compound, functional, remark, result
amorphous Ga12Si12Se45Te31, ML-HSE, a learned potential made the glass, estimated gap without tail states 1.74 eV
"glassy Al2O3–Sc2O3–Y2O3 (72 mol% Al2O3, 21 mol% Sc2O3, 7 mol% Y2O3)", ML-HSE, a learned potential made the glass, estimated electronic gap counting tail states 5.33 eV
amorphous Ge62Y27Ta11 oxide, ML-HSE, a learned potential made the glass, estimated electronic gap counting tail states 4.83 eV
"glassy Y2O3–TiO2–SrO–SiO2 (30.7 mol% Y2O3, 32.7 mol% TiO2, 28.8 mol% SrO, 7.8 mol% SiO2)", ML-HSE, a learned potential made the glass, estimated electronic gap counting tail states 4.66 eV
glassy Si85Sb15 (at.%), ML-HSE, a learned potential made the glass, estimated gap without tail states 1.81 eV
glassy Ge24As19S57 (at.%), ML-HSE, a learned potential made the glass, estimated gap without tail states 2.66 eV
"glassy MgO–Ta2O5–La2O3 (69.3 mol% MgO, 19 mol% Ta2O5, 11.8 mol% La2O3)", ML-HSE, a learned potential made the glass, estimated electronic gap counting tail states 5.04 eV
glassy Si0.69La0.2Y0.11ON0.56, ML-r²SCAN, a learned potential made the glass, estimated electronic gap counting tail states 3.36 eV